Within ML-r2SCAN shifted to the HSE06 gap, Mg3BN3 in P63cm is found to have a predicted onset above band gap of 0.389 eV.
Cs2NaGaH6 in No. 225 was studied in ML-r2SCAN shifted to the HSE06 gap, where its predicted onset above band gap equals 1.173 eV.
Within ML-r2SCAN+rVV10 shifted to the HSE06 gap, IrAsXeF12 in No. 9 is found to have a predicted onset above band gap of 0.047 eV.
K2LaYS4 in No. 2 was studied in ML-r2SCAN+rVV10 shifted to the HSE06 gap, where its predicted onset above band gap equals 0.345 eV.
Within ML-r2SCAN+rVV10 shifted to the HSE06 gap, Na4ZnAs2 in No. 166 is found to have a predicted onset above band gap of 0.616 eV.
NaMgSb in No. 194 was studied in ML-r2SCAN shifted to the HSE06 gap, where its predicted onset above band gap equals 0.378 eV.
AlZn2SbSe4 in No. 121 was studied in ML-r2SCAN+rVV10 shifted to the HSE06 gap, where its predicted onset above band gap equals 0.461 eV.
Cs2ScCuP2 in No. 115 was studied in ML-r2SCAN+rVV10 shifted to the HSE06 gap, where its predicted onset above band gap equals 0.356 eV.
TbScS3 in Pnma was studied in ML-r2SCAN+rVV10 shifted to the HSE06 gap (remark: 4f levels left out), where its predicted onset above band gap equals 0.380 eV.
Rb2HfSeO6 in Fm-3m was studied in ML-r2SCAN shifted to the HSE06 gap, where its predicted onset above band gap equals 0.824 eV.
RhTiNbO6 in No. 102 was studied in ML-r2SCAN+U shifted to the HSE06 gap, where its predicted onset above band gap equals 0.341 eV.
Eu3(BO3)F3 in No. 176 was studied in ML-r2SCAN+U shifted to the HSE06 gap, where its predicted onset above band gap equals 0.332 eV.
K2GeO2Se in No. 12 was studied in ML-r2SCAN shifted to the HSE06 gap, where its predicted onset above band gap equals 0.269 eV.
Within ML-r2SCAN+rVV10 shifted to the HSE06 gap, Mg8Cd8Te4S9O3 in No. 31 is found to have a predicted onset above band gap of 0.233 eV.
Within ML-r2SCAN shifted to the HSE06 gap, MnPbF6 in P42/mmc is found to have a predicted onset above band gap of 0.190 eV.
Within ML-r2SCAN+rVV10 shifted to the HSE06 gap, Ag2Rh2GeSe6 in No. 9 is found to have a predicted onset above band gap of 0.318 eV.